Estimates for ideal, clean interfaces

Q: What does ML-estimated r²SCAN+rVV10 give for cubic KH(100) covered by hexagonal Hf₂S(0001) (remark: this method failed a lab check: work of separation)?
A: The work of separation is 0.63 J/m².

Q: What does ML-estimated r²SCAN+rVV10 give for cubic K₂Pt(111) covered by cubic TbHg(110) (remark: this method failed a lab check: work of separation)?
A: The work of separation is 1.09 J/m².

Q: What does ML-estimated r²SCAN+rVV10 give for Pm-3m RuAl(110) on Fm-3m CdF2(110) (remark: this method failed a lab check: work of separation)?
A: The work of separation is 1.47 J/m².

Q: What does ML-estimated r²SCAN+rVV10 give for Pm-3m PdCu3(110) on P213 CoSi(110)?
A: The work of separation is 3.56 J/m².

Q: What does ML-estimated r²SCAN+rVV10 give for monoclinic CuAl(001) covered by tetragonal NbIr(101)?
A: The work of separation is 3.62 J/m².

Q: What does ML-estimated r²SCAN+rVV10 give for trigonal Pr₂O₃(0001) covered by orthorhombic ZrTe₅(010) (remark: this method failed a lab check: work of separation)?
A: The work of separation is 0.57 J/m².

Task: estimate the ML-estimated r²SCAN+rVV10 result for orthorhombic RuSb₂(010) covered by cubic GaSb(110).
Answer: work of separation 1.34 J/m²

Q: What does ML-estimated r²SCAN+rVV10 give for rhombohedral PtCoO₂(0001) covered by cubic ThSe(100)?
A: The work of separation is 4.83 J/m².

Q: What does ML-estimated r²SCAN+rVV10 give for SiO₂(101) (I4̄2d) covered by cubic MgCu₂(111) (remark: this method failed a lab check: work of separation)?
A: The work of separation is 2.61 J/m².

Task: estimate the ML-estimated r²SCAN+rVV10 result for the Au(111)–C40-structured NbSi₂(0001) interface (remark: this method has passed no lab check, and failed one on pairs that react).
Answer: work of separation 2.68 J/m²

Q: What does ML-estimated r²SCAN+rVV10 give for I4/mmm SnF4(001) on Fm-3m KH(100)?
A: The work of separation is 0.46 J/m².

Q: What does ML-estimated r²SCAN+rVV10 give for tetragonal Ti₅Se₄(110) covered by cubic LuS(100)?
A: The work of separation is 0.96 J/m².